CdIn2SiAs4 in I-42m, Mg(In) | an ML model of the study of a defect (r²SCAN+rVV10, against HSE06's band edges) (remark: further charges may be stable) | defect formation energy for a midgap Fermi level, minimized over the allowed atomic chemical potentials 0.40 eV
Sr2MnS4 in I4/mmm | ML-r²SCAN+rVV10 | compression modulus 63 GPa
zirconium nitride (100)/α-In2Se3 monolayer (tetrahedral indium down) | ML-r²SCAN+rVV10 with HSE06 band edges (remark: this method failed a lab check) | n-type barrier height -0.02 eV
KTa9Nb4Bi2 in Pmma, (010) surface | ML-DFT (r2SCAN) | E_surf 0.18 J m-2
lutetium diboride/AlGaAs2(001) stack | ML-DFT (r2SCAN) | areal energy density of the interface 0.77 J m-2
crystalline niobium trialuminide/alumina, with 7 interfacial O atoms per nm² | ML-DFT (r2SCAN) (remark: a learned potential made the glass; this method failed a lab check) | effective work function of the metal on the dielectric 3.51 eV
Ir in Fm-3m, dilute Al solute | ML-DFT (r2SCAN) | heat of solution ΔH_sol from the pure element -1.69 eV
TaNbZnO6 in R3m, Ta(Zn) | ML-DD-RSH-CAM (remark: further charges may be stable) | (+1/0) level relative to the valence band maximum 4.78 eV
Ca2BHfO6 in P-1 | ML-hybrid DFT (HSE06) | predicted band gap Eg 0.79 eV
Pnma Sb2Se3(100) on Cmcm CsCuO(100) | ML-r²SCAN+rVV10 with HSE06 band edges | valence band offset of Sb2Se3 with respect to CsCuO -0.74 eV
Pm-3m RuAl(110) on Fd-3m YNi2(110) | ML-r²SCAN+rVV10 (remark: this method failed a lab check) | work of separation per unit area 3.95 J m-2
amorphous Si0.8Ba0.2O1.8 on Si | ML-r²SCAN with hybrid band edges (remark: a learned potential made the glass; this method failed a lab check) | ΔEc (Si0.8Ba0.2O1.8 relative to Si) 2.32 eV
Heusler Ni2VGa | ML-DFT (r2SCAN) (remark: without LO-TO splitting) | highest Γ-point phonon frequency 230 cm-1
I4/mmm CaO2(001) on Cmcm Ta3N5(001) | ML-r²SCAN+rVV10 with HSE06 band edges | valence band offset of CaO2 with respect to Ta3N5 -1.12 eV
Pt3Ir in I4/mcm, (001) surface | ML-DFT (r2SCAN) | E_surf 2.13 J m-2
PbBi2O4 in P2, (011) surface, from the bulk band edges | ML-DFT (r2SCAN) | ionization energy 5.09 eV
amorphous Te34Al31As27Mg8 oxynitride with 31% N | ML-hybrid DFT (HSE06) (remark: a learned potential made the glass) | predicted band gap including tail states 3.13 eV
AgMgGaSe3 in Cm, Ga on Mg's site | ML-r²SCAN+rVV10 with HSE06 band edges (remark: further charges may be stable) | (+1/0) level relative to the valence band maximum 1.25 eV
Ti5Ge3 in I4/mcm, V(Ge)^0, Ge-rich limit | ML-DFT (r2SCAN) | ΔEf 3.21 eV
CaLi in P21/m | ML-DFT (r2SCAN) | predicted band gap Eg 0.00 eV
dinickel boride in I4/mcm | ML-DFT (r2SCAN) | orientation-averaged linear expansion coefficient α(300 K) 10.0 ppm/K
MgHf2WC4 in R3m, (11-20) surface | ML-DFT (r2SCAN) | CO adsorption energy (r2SCAN) -2.20 eV
PdIn on InAs(001) | ML-DFT (r2SCAN) | areal energy density of the interface 0.82 J m-2
Ba3As2O8(0001)/tetragonal barium titanate (110) interface | ML-r²SCAN+rVV10 with HSE06 band edges | valence band offset of Ba3As2O8 with respect to BaTiO3 -0.09 eV
Sc2ReOs4IrB2 in P4/mbm | ML-DFT (r2SCAN) | shear modulus of elasticity 154 GPa
amorphous Si93Y7 oxynitride with 76% N | ML-DFT (r2SCAN) (remark: a learned potential made the glass) | static dielectric constant ε0 8.6
calcium orthostannate in Pbam, Li(Ca) | ML-DD-RSH-CAM (remark: further charges may be stable) | (0/-1) level relative to the valence band maximum 2.15 eV
junction between Ga0.4375In0.5625As and gallium arsenide, pseudomorphic on AlP0.5625Sb0.4375(001) | ML-HSE06 + spin-orbit coupling (remark: this method failed a lab check) | conduction band offset of GaAs with respect to In0.5625Ga0.4375As 0.31 eV
Hf5Si3/aluminum antimonide (001) stack | ML-DFT (r2SCAN) | areal energy density of the interface 0.88 J m-2
BaRh2Zn in R-3m | ML-DFT (r2SCAN) | predicted band gap Eg 0.00 eV
Ba9Ca3SiAs4P6 in R-3, 300 K | ML-r²SCAN+rVV10 | isotopically pure lattice thermal conductivity 1.30 W/mK
HfTi4N5 in R-3m | ML-DFT (r2SCAN) | Drude plasma energy ħΩ_p 6.82 eV